Estimates, from a fitted model

Columns: ML-estimated elastic constant c13 [gigapascals]; ML-estimated Debye temperature Θ_D [K]; ML-estimated melting temperature T_m [K]; ML-estimated indentation hardness [GPa]
YbSc2 is 26, 210, 1278, 0.76
CeZr2 is 38, 181, 1434, 1.37
Ca4Ho2P4O17 is 59, 495, 1779, 5.9
W2Au5 is 160, 228, 1551, 3.29
Hg7O10 is 50, 155, 706, 1.86
CaMg(RuO3)2 is 120, 504, 1655, 12.1
Sm0.9La0.1IO is 18, 200, 1689, 2.83
CsNi0.94Fe0.06Cl3 is 10, 178, 965, 1.12
Ti0.9Ta0.1B1.97 is 100, 1074, 3366, 26.0
LuCrTeO6 is 110, 465, 2029, 9.3
Mg0.99In0.01O2H2 is 9, 581, 1032, 3.77
Sr6LuAs5O20 is 55, 384, 1735, 4.46
BaSr(SiO3)2 is 46, 414, 1804, 5.8